Neural-network predictions for possibly hypothetical materials (not simulated directly).

We ran ML-r2SCAN+rVV10 with HSE06 band edges on NbPd3(112) [I4/mmm]/Cu2MgSiS4(010) [Pmn21] (remark: this method failed a lab check) and found that its n-type barrier height is 1.68 eV.
When WB2(0001) [P63/mmc]/BaTiO3(110) [P4mm] is calculated with ML-r2SCAN+rVV10 with HSE06 band edges (remark: this method failed a lab check), the n-type barrier height is 0.03 eV.
When Ag(100) [Fm-3m]/BaGeF6(11-20) [R-3m] is calculated with ML-r2SCAN+rVV10 with HSE06 band edges (remark: this method failed a lab check), the n-type barrier height is 1.92 eV.
When P-421c Pd4Se(100) on Fd-3m C(110) is calculated with ML-r2SCAN+rVV10 with HSE06 band edges (remark: this method failed a lab check), the n-type barrier height is 4.00 eV.
When Ta2Si(211) [I4/mcm]/CaZn2P2(0001) [P-3m1] is calculated with ML-r2SCAN+rVV10 with HSE06 band edges (remark: this method failed a lab check), the n-type barrier height is 0.72 eV.
When Nb2B3(010) [Cmcm]/AgAlTe2(110) [I-42d], coincidence cell 2 is calculated with ML-r2SCAN+rVV10 with HSE06 band edges (remark: this method failed a lab check), the n-type barrier height is 1.06 eV.
We ran ML-r2SCAN+rVV10 with HSE06 band edges on Ni3P(100) [I-4]/RbCl(110) [Fm-3m], coincidence cell 3 (remark: this method failed a lab check) and found that its n-type barrier height is 2.24 eV.
When MoP(0001) [P-6m2]/Cs2P3(111) [Fmmm], coincidence cell 2 is calculated with ML-r2SCAN+rVV10 with HSE06 band edges (remark: this method failed a lab check), the n-type barrier height is 0.92 eV.
We ran ML-r2SCAN+rVV10 with HSE06 band edges on NbN(100) [Fm-3m]/InGaP2(112) [P-4m2] [zincblende (110)] (remark: this method failed a lab check) and found that its n-type barrier height is 1.08 eV.
We ran ML-r2SCAN+rVV10 with HSE06 band edges on Fm-3m Ni(100) on Fm-3m LiCl(100) (remark: this method failed a lab check) and found that its n-type barrier height is 3.33 eV.
When Fm-3m Al(110) on Cmce LaOS(201) is calculated with ML-r2SCAN+rVV10 with HSE06 band edges (remark: this method failed a lab check), the n-type barrier height is 1.11 eV.
When PdAs2(111) [Pa-3]/ZrO2(010) [Pbca], coincidence cell 2 is calculated with ML-r2SCAN+rVV10 with HSE06 band edges (remark: this method failed a lab check), the n-type barrier height is 1.43 eV.
When TiN(100) [Fm-3m]/InVO4(001) [Cmcm], coincidence cell 2 is calculated with ML-r2SCAN+rVV10 with HSE06 band edges (remark: this method failed a lab check), the n-type barrier height is 0.91 eV.
We ran ML-r2SCAN+rVV10 with HSE06 band edges on Pd7Se4(010) [P21212]/Si2CN4(100) [Aea2] (remark: this method failed a lab check) and found that its n-type barrier height is 3.70 eV.
When MoO2(100) [P42/mnm]/SiC2N4(100) [Pn-3m] is calculated with ML-r2SCAN+rVV10 with HSE06 band edges (remark: this method failed a lab check), the n-type barrier height is 3.64 eV.
When Ag(100) [Fm-3m]/GaN(0001) [P63/mmc] is calculated with ML-r2SCAN+rVV10 with HSE06 band edges (remark: this method failed a lab check), the n-type barrier height is 0.75 eV.
When VB(111) [Cmcm]/CaMg2N2(10-11) [P-3m1] is calculated with ML-r2SCAN+rVV10 with HSE06 band edges (remark: this method failed a lab check), the n-type barrier height is 1.79 eV.
We ran ML-r2SCAN+rVV10 with HSE06 band edges on P63/mmc Cr2AlC(0001) on Ia-3 Mg3P2(110) (remark: this method failed a lab check) and found that its n-type barrier height is 0.21 eV.
When Mg(10-11) [P63/mmc]/MoO3(100) [Pnma] is calculated with ML-r2SCAN+rVV10 with HSE06 band edges (remark: this method failed a lab check), the n-type barrier height is 0.09 eV.
We ran ML-r2SCAN+rVV10 with HSE06 band edges on Cd(0001) [P63/mmc]/La2O2S(01-11) [P-3m1] (remark: this method failed a lab check) and found that its n-type barrier height is 1.43 eV.
We ran ML-r2SCAN+rVV10 with HSE06 band edges on Fm-3m Pt(100) on Aea2 Si2CN4(100) (remark: this method failed a lab check) and found that its n-type barrier height is 3.73 eV.
We ran ML-r2SCAN+rVV10 with HSE06 band edges on Ti3AlC2(0001) [P63/mmc]/4H SiC(11-20), coincidence cell 2 (remark: this method failed a lab check) and found that its n-type barrier height is 1.37 eV.
When NdSb(100) [Fm-3m]/TiNiSn(110) [F-43m], coincidence cell 2 is calculated with ML-r2SCAN+rVV10 with HSE06 band edges (remark: this method failed a lab check; 4f levels left out), the n-type barrier height is 0.06 eV.
We ran ML-r2SCAN+rVV10 with HSE06 band edges on Zr(10-11) [P63/mmc]/La2O3(01-11) [P-3m1] (remark: this method failed a lab check) and found that its n-type barrier height is 1.01 eV.
We ran ML-r2SCAN+rVV10 with HSE06 band edges on PtAl(100) [P213]/SrSb2O6(11-20) [P-31m], coincidence cell 2 (remark: this method failed a lab check) and found that its n-type barrier height is 1.03 eV.
We ran ML-r2SCAN+rVV10 with HSE06 band edges on Fm-3m Pt(110) on P-3m1 CaMg2N2(0001) (remark: this method failed a lab check) and found that its n-type barrier height is 2.36 eV.
When NiSi(111) [Pnma]/CaSnO3(0001) [R-3] is calculated with ML-r2SCAN+rVV10 with HSE06 band edges (remark: this method failed a lab check), the n-type barrier height is 0.46 eV.
When Ir3Ge7(110) [Im-3m]/La2Hf2O7(110) [Fd-3m] is calculated with ML-r2SCAN+rVV10 with HSE06 band edges (remark: this method failed a lab check), the n-type barrier height is 2.32 eV.
When Al(100) [Fm-3m]/HfPdSn(110) [F-43m] is calculated with ML-r2SCAN+rVV10 with HSE06 band edges (remark: this method failed a lab check), the n-type barrier height is 0.08 eV.
We ran ML-r2SCAN+rVV10 with HSE06 band edges on P6/mmm LaZn5(0001) on P4/nmm LaCuOS(102), fit 3 (remark: this method failed a lab check) and found that its n-type barrier height is 1.47 eV.
When Mg(10-11) [P63/mmc]/Ga4GeO8(001) [C2/m] is calculated with ML-r2SCAN+rVV10 with HSE06 band edges (remark: this method failed a lab check), the n-type barrier height is 0.19 eV.
When ScB12(100) [Fm-3m]/Ta2O5(100) [C2/c] is calculated with ML-r2SCAN+rVV10 with HSE06 band edges (remark: this method failed a lab check), the n-type barrier height is 0.69 eV.